ML-DFT-r2SCAN predicts that MoMg4Pt4Ag2 in R-3m has a cohesive energy of 4.2 eV/atom.

ML-DFT-r2SCAN predicts that Bi2Ni2CoO2 in C2/m, monoclinic has a cohesive energy of 4.0 eV/atom.

ML-DFT-r2SCAN gives Ga7Ta7Hf2GeAs8 in C2/m, monoclinic a cohesive energy of 5.1 eV/atom.

ML-r2SCAN+rVV10 gives BiAu2Pd6 in C2/m, monoclinic a cohesive energy of 4.2 eV/atom.